{"compound": "CBTS (BaCu2SnS4)", "space_group": "P3121", "system": "aluminum substitutional on tin, in the growth that favours it most", "method": "ML-r2SCAN with HSE06 band edges", "remark": "further charges may be stable", "formation energy at the VBM for charge state -1 [eV]": 0.88}
{"compound": "Rb3Ag3As2", "space_group": "R-3m", "system": "interstitial As, in the growth that favours it most", "method": "ML-r2SCAN+rVV10 with HSE06 band edges", "remark": "further charges may be stable", "formation energy at the VBM for charge state -1 [eV]": 3.02}